At the ML-r²SCAN level, lithium titanium oxyphosphate [P2₁/c] shows a highest longitudinal phonon frequency at gamma of 1178 cm-1.
According to ML-r2SCAN+rVV10, YIn₂Bi₂Pd₂ [P4/nmm] has a net magnetic moment of 0.00 μB/atom.
At the ML-r²SCAN level, La₂C₂Se [C2/c] shows an elastic constant (C12) of 44 GPa.
At the ML-r²SCAN level, YPt₂Ge [Cmcm] shows a sunlight absorbed by an opaque piece of 50 %.
At the ML-r2SCAN+rVV10 level, BaSrZnAgBi [C2/c] shows an interband ε2 (1 eV) of 15.
According to ML-r²SCAN, La₂Cu₄AlFe₃ [P4̄m2] has a reflectance (450 nm) of 54 %.
According to ML-r²SCAN, Hf₂WPd₂ [P4/mbm] has a Poisson ratio of 0.34.
According to ML-r2SCAN+SOC, K₂LaIO₆ [C2/c] has a valence spin splitting of 0.0 meV.
According to ML-r²SCAN, Fe₂RhAl₂ [R3̄m] has a width of hyperbolic range of 0.00 eV.
According to ML-r²SCAN, Sr₂SnGa₃ [Pmm2] has a reflectance (633 nm) of 47 %.
At the ML-r²SCAN level, ScRuNOF₆ [Cm] shows an electron Frohlich coupling of 12.
According to ML-r2SCAN+U and HSE06, MnAlO₃ [P2₁/c] has a highest polar longitudinal frequency of 854 cm-1.
According to ML-r2SCAN+U, FrBiF₄ [P4/nmm] has a predicted least direct gap slope with log volume of 1.5 eV.
At the ML-r2SCAN+SOC level, Na₆Cd₂GePb₃Cl₁₈ [P1̄] shows a conduction spin splitting of 0 meV.
At the ML-r2SCAN+rVV10 level, Mg₆SnBi₂ [Immm] shows a reflectance (550 nm) of 47 %.
According to ML-r²SCAN, Au₂Ir₄Ga₃Sb [P4̄m2] has a rms Fermi velocity of 5.5 ×10⁵ m/s.